Properties predicted by machine learning for materials that may not exist:

formula & space group & system & theory & remark & vacancy-induced change in total magnetic moment [Bohr magnetons] \\
\hline
Ba1 In1 N1 & P4/mmm & neutral V_N & ML-r2SCAN & - & 0.000 \\
Ag2 As1 Au1 S4 & P-1 & neutral V_S & ML-r2SCAN & - & -0.002 \\
Fe1 Na1 Se2 & Fddd & neutral V_Se & ML-r2SCAN & - & 0.015 \\
K2 Mn3 O10 Si3 & C2/c & neutral V_O & ML-r²SCANh & - & 0.000 \\
Ge1 Hg2 N4 Sn1 & I-4 & neutral V_Sn & ML-r²SCAN+rVV10 & - & -0.004 \\
Ca2 O6 Ta1 V1 & P2_1/c & neutral Vac_O & ML-r2SCAN & - & 0.015 \\
Dy4 Hg1 Se2 & Cmcm & neutral V_Se & ML-r2SCAN & 4f moments left out & 0.000 \\
BiRhTe & P213 & neutral Bi vacancy & ML-r²SCAN+rVV10 & - & -0.001 \\